Compound  Functional  Remark  Result
junction between β-Al₀.₇₅In₀.₅Ga₀.₇₅O₃ and β-Ga₁.₂₅Al₀.₇₅O₃, pseudomorphic on β-Al₁.₂₅In₀.₂₅Ga₀.₅O₃(001)  an ML model of a dielectric-dependent hybrid with spin–orbit coupling  this method failed a lab check  conduction-band edge of β-Al₀.₇₅Ga₁.₂₅O₃ above that of β-Al₀.₇₅In₀.₅Ga₀.₇₅O₃ 0.66 eV
junction between LaLu₀.₅Al₀.₅O₃ and KSb₀.₅Nb₀.₅O₃, pseudomorphic on BaTiO₃(001)  an ML model of a dielectric-dependent hybrid with spin–orbit coupling  this method failed a lab check  conduction-band edge of KNb₀.₅Sb₀.₅O₃ above that of LaAl₀.₅Lu₀.₅O₃ -2.56 eV